Estimates for ideal, clean interfaces

Pnma HfSi(001) on C2/c Nb2O5(111)
functional: ML-estimated r²SCAN+rVV10
remark: this method failed a lab check: work of separation
work of separation: 1.76 J/m²

P6/mmm YCo5(11-21)/P63/mmc Ru(10-10) stack
functional: ML-estimated r²SCAN+rVV10
work of separation: 4.39 J/m²